Surrogate-model predictions.

ML-HSE06 hybrid DFT predicts that AgBiBr6CsFr (Pmn21, orthorhombic) has a predicted E_gap of 2.54 eV.
ML-r2SCAN meta-GGA predicts that GeSr (Cmcm, orthorhombic) has an orientation-averaged linear expansion coefficient α(300 K) of 15.7 ppm/K.
ML-r2SCAN+U gives CrFO4S (C2/c, monoclinic) (remark: without LO-TO splitting) a highest Γ-point phonon frequency of 1213 cm^-1.
ML-r2SCAN+rVV10 gives amorphous Ti0.77Ta0.17Ge0.06O2.085 (remark: a learned potential made the glass) a density of 4.79 g/cm³.
ML-r2SCAN meta-GGA predicts that a (111) slab of AgPd (Pm-3m, cubic) has a surface energy σ of 1.36 J m⁻².
ML-r2SCAN meta-GGA predicts that As2Cu19 (Cmme, orthorhombic) has an electron-phonon resistivity at 300 K of 9.9 μΩ cm.
ML-r2SCAN+rVV10 with HSE06 band edges predicts that a film of cubic NaF(100) on cubic BaO(100) has a valence band lineup (NaF measured from BaO) of -4.20 eV.
ML-r2SCAN+rVV10 gives amorphous N22P32Si46 (2.607 g/cc) (remark: a learned potential made the glass) an E-modulus of 134 GPa.
ML-r2SCAN+rVV10 with HSE06 band edges gives Pnma LaYO3(100) on Fd-3m Y2Ti2O7(110) a valence band lineup (LaYO3 measured from Y2Ti2O7) of 0.29 eV.
ML-r2SCANh gives Ge8Mg15MnN32Si8 (P1, triclinic) an E_f of -1.00 eV/atom.
ML-r2SCAN+rVV10 predicts that Ge3STe2 (P3m1, trigonal) (calculated at 300 K) has an isotopically pure lattice thermal conductivity of 1.89 W/mK.
ML-HSE06 hybrid DFT predicts that Se at the Sb position in PtSbTm (F-43m, cubic) (remark: further charges may be stable; 4f levels left out) has a (0/-) defect level above the top of the valence band of 0.70 eV.
ML-HSE06 + spin-orbit coupling predicts that a Hg0.375Zn0.375Cd0.25S0.125Se0.5625Te0.3125/In0.875Ga0.125As heterostructure on GaSb(001) (remark: this method failed a lab check) has a valence band lineup (Hg0.375Zn0.375Cd0.25S0.125Se0.5625Te0.3125 measured from In0.875Ga0.125As) of -0.25 eV.
ML-r2SCAN+rVV10 predicts that L12 ThRh3(110)/cubic BaF2(111), fit 2 (remark: this method failed a lab check) has a work of interfacial separation of 0.95 J m⁻².
ML-r2SCAN with HSE06 band edges predicts that Ni3B on ZnS(001) (remark: this method failed a lab check) has an electron barrier height of 1.32 eV.
ML-r2SCAN+rVV10 with HSE06 band edges gives P21/m HfSe3(001) on R-3m Ba2NF(10-14) a valence band lineup (HfSe3 measured from Ba2NF) of -0.07 eV.